| formula | theory | remark | estimated bandgap without tail states [eV] |
|---|---|---|---|
| glassy Ge31Sb27Te42 (at.%) | ML-r2SCAN+D3 | a learned potential made the glass | 0.95 |
| glassy Ga14Ge7As18Se52S9 (at.%) | ML-r2SCAN+D3 | a learned potential made the glass | 1.70 |